Estimates for ideal, clean interfaces

{"formula": "tetragonal TiH2(101)/cubic PbSe(100) junction", "xc": "ML-estimated r2SCAN+rVV10", "remark": "this method failed a lab check: work of separation", "work per unit area to separate the interface into two free surfaces [J/m^2]": 0.7}
{"formula": "trigonal HfSe2(0001)/cubic GaN(111)A junction", "xc": "ML-estimated r2SCAN+rVV10", "work per unit area to separate the interface into two free surfaces [J/m^2]": 1.2}
{"formula": "La(001) bonded to Mo5Si3(101)", "xc": "ML-estimated r2SCAN+rVV10", "remark": "this method has passed no lab check, and failed one on pairs that react", "reversible work per unit area to separate the interface into two free surfaces [J/m^2]": 3.3}
{"formula": "monoclinic Nb6C5(021)/cubic Ag(110) junction", "xc": "ML-estimated r2SCAN+rVV10", "work per unit area to separate the interface into two free surfaces [J/m^2]": 2.3}
{"formula": "tetragonal Hf2Si(101)/monoclinic Ti8Se3(001) junction", "xc": "ML-estimated r2SCAN+rVV10", "work per unit area to separate the interface into two free surfaces [J/m^2]": 2.9}
{"formula": "cubic V3Sb(100)/tetragonal NbAs(001) junction", "xc": "ML-estimated r2SCAN+rVV10", "work per unit area to separate the interface into two free surfaces [J/m^2]": 5}
{"formula": "Pm-3m HoRh(110) on Pn-3m Cu2O(110)", "xc": "ML-estimated r2SCAN+rVV10", "remark": "this method failed a lab check: work of separation", "work per unit area to separate the interface into two free surfaces [J/m^2]": 3}
{"formula": "R-3m CsICl2(01-12) on F-43m ZnSe(110)", "xc": "ML-estimated r2SCAN+rVV10", "work per unit area to separate the interface into two free surfaces [J/m^2]": 0.3}
{"formula": "Cu(001) on LaPO4(010) (monazite structure)", "xc": "ML-estimated r2SCAN+rVV10", "remark": "this method failed a lab check: a work of adhesion's change between two substrates", "reversible work per unit area to separate the interface into two free surfaces [J/m^2]": 0.7}
{"formula": "tetragonal NbPd3(112)/cubic LaRu2(111) junction", "xc": "ML-estimated r2SCAN+rVV10", "work per unit area to separate the interface into two free surfaces [J/m^2]": 3.1}
{"formula": "orthorhombic NaAlF4(010)/orthorhombic GdAlO3(001) junction", "xc": "ML-estimated r2SCAN+rVV10", "work per unit area to separate the interface into two free surfaces [J/m^2]": 1.1}
{"formula": "P4/mbm Nb3B2(110) on Pmmn RuB2(100)", "xc": "ML-estimated r2SCAN+rVV10", "work per unit area to separate the interface into two free surfaces [J/m^2]": 4.5}
{"formula": "orthorhombic LaRh(010)/monoclinic ZnV2O6(201) junction", "xc": "ML-estimated r2SCAN+rVV10", "remark": "this method failed a lab check: work of separation", "work per unit area to separate the interface into two free surfaces [J/m^2]": 2.2}
{"formula": "tetragonal BiOI(001)/cubic LaP(100) junction", "xc": "ML-estimated r2SCAN+rVV10", "work per unit area to separate the interface into two free surfaces [J/m^2]": 0.4}
{"formula": "monoclinic Ni3Sn4(20-1)/hexagonal MgB2(0001) junction", "xc": "ML-estimated r2SCAN+rVV10", "work per unit area to separate the interface into two free surfaces [J/m^2]": 3}
{"formula": "tetragonal TaTe4(100)/cubic CaO(100) junction", "xc": "ML-estimated r2SCAN+rVV10", "remark": "this method failed a lab check: work of separation", "work per unit area to separate the interface into two free surfaces [J/m^2]": 0.4}
{"formula": "rhombohedral RbSmO2(10-14)/trigonal La2O2S(0001) junction", "xc": "ML-estimated r2SCAN+rVV10", "work per unit area to separate the interface into two free surfaces [J/m^2]": 0.8}
{"formula": "rhombohedral PtCoO2(0001)/monoclinic Ga2O3(100) junction", "xc": "ML-estimated r2SCAN+rVV10", "remark": "this method failed a lab check: work of separation", "work per unit area to separate the interface into two free surfaces [J/m^2]": 2.6}
{"formula": "hexagonal Ti(0001)/cubic TbHg(110) junction", "xc": "ML-estimated r2SCAN+rVV10", "work per unit area to separate the interface into two free surfaces [J/m^2]": 3.1}
{"formula": "Pm-3m LaPb3(110) on F-43m BN(110)", "xc": "ML-estimated r2SCAN+rVV10", "remark": "this method failed a lab check: work of separation", "work per unit area to separate the interface into two free surfaces [J/m^2]": 1}
{"formula": "Fm-3m CaSe(100) on Cmcm Sr3Sn2O7(100)", "xc": "ML-estimated r2SCAN+rVV10", "work per unit area to separate the interface into two free surfaces [J/m^2]": 1.4}
{"formula": "orthorhombic ScAlO3(100)/triclinic Nb2Se9(010) junction", "xc": "ML-estimated r2SCAN+rVV10", "work per unit area to separate the interface into two free surfaces [J/m^2]": 0.6}
{"formula": "cubic Co2FeSi(110)/cubic HfC(100) junction", "xc": "ML-estimated r2SCAN+rVV10", "work per unit area to separate the interface into two free surfaces [J/m^2]": 3.4}
{"formula": "cubic Au(100)/rhombohedral Ba3Nb2O8(0001) junction", "xc": "ML-estimated r2SCAN+rVV10", "remark": "this method failed a lab check: work of separation", "work per unit area to separate the interface into two free surfaces [J/m^2]": 0.4}
{"formula": "cubic NdHg(110)/cubic Si(100) junction", "xc": "ML-estimated r2SCAN+rVV10", "remark": "this method failed a lab check: work of separation", "work per unit area to separate the interface into two free surfaces [J/m^2]": 2.1}
{"formula": "cubic TiC(100)/cubic FeNi3(100) junction", "xc": "ML-estimated r2SCAN+rVV10", "work per unit area to separate the interface into two free surfaces [J/m^2]": 3.8}
{"formula": "tetragonal Y2BiO2(101)/tetragonal TeO2(100) junction", "xc": "ML-estimated r2SCAN+rVV10", "remark": "this method failed a lab check: work of separation", "work per unit area to separate the interface into two free surfaces [J/m^2]": 1.4}
{"formula": "cubic Ca3BiN(110)/tetragonal ZnP2(001) junction", "xc": "ML-estimated r2SCAN+rVV10", "work per unit area to separate the interface into two free surfaces [J/m^2]": 1.1}
{"formula": "tetragonal Nb5Si3(110)/cubic Ta(110) junction", "xc": "ML-estimated r2SCAN+rVV10", "work per unit area to separate the interface into two free surfaces [J/m^2]": 4.3}
{"formula": "cubic Nb3Ge(111)/cubic Cu(100) junction", "xc": "ML-estimated r2SCAN+rVV10", "work per unit area to separate the interface into two free surfaces [J/m^2]": 3.2}
{"formula": "Ba(110) bonded to Al-terminated Ti2AlN(0001)", "xc": "ML-estimated r2SCAN+rVV10", "remark": "this method has passed no lab check, and failed one on pairs that react", "reversible work per unit area to separate the interface into two free surfaces [J/m^2]": 1.5}
{"formula": "Mg(0001) on YVO4(110) (zircon structure)", "xc": "ML-estimated r2SCAN+rVV10", "remark": "this method failed a lab check: a work of adhesion's change between two substrates", "reversible work per unit area to separate the interface into two free surfaces [J/m^2]": 0.8}